To the reader: each result here is what a machine-learned model estimates the named functional would give, not a calculation or measurement. Some random noise has been added.

In ML-HSE06, the pairwise binding energy associated with a pair of adjacent defects in SiGe, ordered as zinc blende (the real alloy is random) comprising a single Hf interstitial and Se on the Ge sublattice (remark: all defects neutral) is 1.6 eV.
The ML-HSE06 prediction for the capture energy (drop in energy on adding one neutral interstitial to the neutral cluster) of a single C interstitial bound to the vacancy-centred Te4V cluster in silicon is 1.0 eV.
In this work, the interstitial trapping energy (energy before capture minus energy after, neutral charge states throughout) for an interstitial Zn atom bound to a complex of one vacancy and four In on adjoining lattice sites in silicon at the ML-HSE06 level is 1.81 eV.
When the complex formed when a single vanadium interstitial joins a vacancy with four Mg on neighbouring lattice sites in Si is treated with ML-HSE06, the attachment energy (one extra neutral interstitial joining a neutral cluster, positive if bound) is 2.7 eV.
If you need the pairwise binding energy for Ge (Fd-3m) containing a single Ni interstitial and Cd occupying one Ge site as nearest neighbours (remark: all defects neutral), ML-HSE06 gives about 1.32 eV.
In the case of Si (Fd-3m) containing the Mo_i defect attached to a cluster of three In substituted next to a vacancy, the interstitial detachment energy (cost of moving the added interstitial far from the cluster, all species neutral) from ML-HSE06 is 1.8 eV.
If ML-HSE06 is used for the 1NN complex of an empty Si lattice site with the N-on-Si substitution in SiGe, ordered as zinc blende (the real alloy is random) (remark: all defects neutral), the resulting pairwise binding energy is 0.96 eV.
Property: binding energy (separated minus paired, all defects neutral); system: a single Nb interstitial next to a single Ta atom replacing Ge in SiGe, ordered as zinc blende (the real alloy is random); ML-HSE06 value: about 1.5 eV.
We report the ML-HSE06 interstitial detachment energy (cost of moving the added interstitial far from the cluster, all species neutral) for the dopant-decorated vacancy S4V in Ge with one Li atom in an interstitial position attached as 1.39 eV.
For the nearest-neighbour pair of one Hf atom in an interstitial position and Sc occupying one Si site in SiGe (remark: all defects neutral), ML-HSE06 gives the pair binding energy as 1.86 eV.
With ML-HSE06, the pairwise binding energy for silicon containing a vacancy and Ti on the Si sublattice as nearest neighbours (remark: all defects neutral) is 3.42 eV.
For the Re_Ge substitutional defect as a nearest neighbour of Be on the Ge sublattice in Ge (Fd-3m), the ML-HSE06 neutral complex binding energy is about 0.5 eV.
